Output of a DFT surrogate for known or invented materials (not calculations)

Ca2Mn3O20Ra7V2 (R-3m)
functional: ML-DFT-HSE06
electronic contribution to the dielectric constant: 4.18

Tl2Nb4O11 (P21/m)
functional: ML-DFT-HSE06
electronic contribution to the dielectric constant: 4.66

ordered Cs0.875Li0.125Pb (Pa-3)
functional: ML-DFT-r2SCAN
electronic part of the relative permittivity at the r²SCAN level: 7.92

Cl9Sb2Tl3 (Pnma)
functional: ML-DFT-r2SCAN
electronic contribution to the dielectric constant: 4.30

GaNOZn (Pmc2_1)
functional: ML-DFT-HSE06
electronic contribution to the dielectric constant: 4.50

B2Na2O10Sc2Te (P-1)
functional: ML-DFT-HSE06
electronic contribution to the dielectric constant: 3.09

F18Mn2PtSTiZn2 (P2_1/c)
functional: ML-DFT-HSE06
electronic contribution to the dielectric constant: 2.47

CaO5SiZr (P2_1/c)
functional: ML-DFT-r2SCAN
electronic part of the relative permittivity at the r²SCAN level: 3.43

CrMn3O32P8Sn4 (R3c)
functional: ML-DFT-HSE06
electronic contribution to the dielectric constant: 2.83

Al6SiSn2Se3 (P1)
functional: ML-HSEsol
electronic contribution to the dielectric constant: 9.6

GeO3Ra (P-1)
functional: ML-DFT-r2SCAN
electronic part of the relative permittivity at the r²SCAN level: 3.12

Cl4KMgRb (Pnma)
functional: ML-DFT-r2SCAN
electronic part of the relative permittivity at the r²SCAN level: 2.26